# Neural-network predictions for materials that may not exist (not first-principles results)

ScNi8In3 (P3m1, No. 156) / ML-r2SCAN meta-GGA / K_0: 156 GPa
HfTiPd4Te2 (P4mm) / ML-r2SCAN meta-GGA / K_0: 50.7 GPa
Si3C4 (Pbam) / ML-DFT (PBEsol) / K_0: 198 GPa
Zr2Au3N (P-3m1, No. 164) / ML-r2SCAN meta-GGA / K_0: 160 GPa
Sn2FeRu3Rh2B2 (P3m1, No. 156) / ML-r2SCAN meta-GGA / K_0: 218 GPa
ZnGe3As2 (P3m1, No. 156) / ML-r2SCAN+rVV10 / K_0: 69 GPa
Sr4NpMnFe2O12 (P21/c, No. 14) / ML-r2SCAN+U / K_0: 154 GPa
Na4GeTeSe3 (Pmn21, No. 31) / ML-r2SCAN+rVV10 / K_0: 22.4 GPa
CaPd4O6 (R-3m, No. 166) / ML-r2SCAN meta-GGA / K_0: 156 GPa
BaLa2SnN (P4/mmm) / ML-r2SCAN+rVV10 / K_0: 62 GPa
SrZn2F6 (C2/c) / ML-r2SCAN meta-GGA / K_0: 62 GPa
NFe3Ge2 (P63/mmc, No. 194) / ML-r2SCAN meta-GGA / K_0: 127 GPa
CoY6AlO12 (R-3) / ML-r2SCAN meta-GGA / K_0: 162 GPa
Mg5Rh6Si (Cmmm) / ML-r2SCAN meta-GGA / K_0: 147 GPa
Ba3Ru2P4 (I4/mmm, No. 139) / ML-r2SCAN meta-GGA / K_0: 53 GPa
Cu2ZnSiO4 (Pc, No. 7) / ML-r2SCAN meta-GGA / K_0: 118 GPa
Y2Mg3In3 (Pmmm) / ML-r2SCAN meta-GGA / K_0: 55 GPa
YCoPt4 (Cmmm, No. 65) / ML-r2SCAN meta-GGA / K_0: 194 GPa
SrAlBr (P21/m) / ML-r2SCAN+rVV10 / K_0: 28.9 GPa
Ga4SnSb2Te (Pc, No. 7) / ML-r2SCAN meta-GGA / K_0: 49.5 GPa
Ca5Zn6 (Cmmm) / ML-r2SCAN meta-GGA / K_0: 35.7 GPa
Zr4BeGa7 (C2221, No. 20) / ML-r2SCAN meta-GGA / K_0: 117 GPa
Ag2CaSiSe2O2 (P-1, No. 2) / ML-r2SCAN meta-GGA / K_0: 53 GPa
calcium borophosphate (P31, No. 144) / ML-r2SCAN meta-GGA / K_0: 110 GPa
BeZrN2 (P3m1, No. 156) / ML-r2SCAN meta-GGA / K_0: 204 GPa
Hf10In3Sn3N2 (Pmmm, No. 47) / ML-r2SCAN meta-GGA / K_0: 126 GPa
BaIn2O4 (P-1) / ML-r2SCAN meta-GGA / K_0: 93 GPa
FrEuZnTe3 (Pbcn, No. 60) / ML-r2SCAN+rVV10 / K_0: 21.7 GPa
Mn2LaWO6 (P1, No. 1) / ML-r2SCAN+U / K_0: 139 GPa
ordered BeTe0.8S0.2 (Imm2, No. 44) / ML-r2SCAN+rVV10 / K_0: 66 GPa
Hf3Sc3Mn10 (Pbcm, No. 57) / ML-r2SCAN+rVV10 / K_0: 77 GPa
Zn3MnTaO5 (Cm, No. 8) / ML-r2SCAN+U / K_0: 121 GPa